Approximate values: calculated results with some random noise added.

Approximate HSE06 puts the partition energy (inside Si less inside Si0.75Ge0.25) for Bi in place of Ge or Si at the interface of Si on Si0.75Ge0.25(001) (1.66×10¹⁴ per cm²) (remark: the alloy is an ordered stand-in) at about 0.1 eV.
For a complex of a zirconium-on-aluminum substitution and a nitrogen-on-oxygen substitution in alpha-Al2O3 (No. 167), the binding energy (positive if they attract) (Fermi level at the conduction band's bottom) at the approximate HSE06 level of theory is about -1.2 eV.
Using approximate HSE06, we find that the partition energy (inside Si less inside Si0.75Ge0.25) for In substituting for Ge or Si at the Si/Si0.75Ge0.25(001) interface (1.66×10¹⁴/cm²) (remark: the alloy is an ordered stand-in) is about 0.2 eV.
Approximate r2SCAN with HSE06 band edges hole barrier for the 6H-SiC(000-1)/vanadium interface (remark: this method failed its lab check): about 2.3 eV.
Approximate r2SCAN+rVV10 | R-3m Bi(0001) on Fm-3m Cu(111) | work of separation | about 1.26 J/m²
Here the migration barrier (in all three dimensions) for In migration by the interstitial mechanism in Ge (Fd-3m, diamond-cubic, charge +1) is given by approximate HSE06 as about 1.7 eV.
Approximate HSE06 transition level below conduction band (0/-2) for a complex of an yttrium-on-hafnium substitution and an aluminum-on-hafnium substitution in ordered Hf0.5Zr0.5O2 (No. 7, atomically ordered alloy) (remark: the host may rearrange around Al_Hf–Y_Hf(0)): about 4.1 eV.
Next is the c-BN(001)/iridium oxide interface (remark: this method failed its lab check), where approximate r2SCAN with HSE06 band edges puts the hole barrier at 3.53 eV.
For O on N's site next to Sc on Al's site in wurtzite AlN (P63mc), approximate HSE06 gives the binding energy (positive if they attract) (O_N(0) + Sc_Al(0) → O_N–Sc_Al(0)) as about 0.76 eV.
Evaluating the conduction band offset (Si0.75Ge0.25 less Si) for the interface between the Si0.75Ge0.25 film and the Si(001) substrate (remark: the alloy is an ordered stand-in) with approximate r2SCAN gives about -0.16 eV.
Method: approximate r2SCAN; property: activation energy of diffusion; structure: vacancy-mediated copper diffusion on the gold sublattice in fcc Au (No. 225); value: about 0.99 eV.
The approximate HSE06 data give the binding energy (positive if they attract) (between neutral defects) for a complex of a silicon-on-gallium substitution and a germanium-on-gallium substitution in beta-Ga2O3 as about -0.4 eV.
This section concerns a complex of a missing gallium atom and a sulfur-on-nitrogen substitution in wurtzite GaN (No. 186) (remark: S_N–v_Ga can rearrange into a lower defect), whose binding energy (positive if they attract) (between neutral defects) in approximate HSE06 is about 3.96 eV.
As for C on O's site next to Sr on Hf's site in HfZrO4 (Pc, an ordered alloy) (remark: the host may rearrange around C_O–Sr_Hf(+2)), the transition level above valence band (+2/0) with approximate PBE0 comes out at 3.4 eV.
Turning to a complex of an interstitial hydrogen atom and an iron-on-gallium substitution in monoclinic Ga2O3, the approximate HSE06 binding energy (positive if they attract) (between neutral defects) amounts to 1.3 eV.
Density functional theory with approximate r2SCAN (VASP, unrelaxed, k points: 4) puts the shift of the electron barrier for a-Ti0.50Ge0.50/Ge contact sample 1 with interstitial Ga in the film (site 2, neighbors: 1 Ti, 5 Ge) at -0.11 eV.
[approximate r2SCAN (VASP, relaxed)] The shift of the electron barrier for boron replacing silicon at site 1 (surrounded by 1 Ge and 3 Si) in atomic layer 4 of sample 4 of an amorphous Ti0.33(Si,Ge)0.67 contact on Si0.5Ge0.5 is 0.8 eV.
Next is a complex of an interstitial hydrogen atom and a scandium-on-hafnium substitution in ordered Hf0.5Zr0.5O2 (No. 7, atomically ordered alloy), where approximate HSE06 puts the binding energy (positive if they attract) (Sc_Hf(-1) + H_i(+1) → Sc_Hf–H_i(0)) at about 0.41 eV.
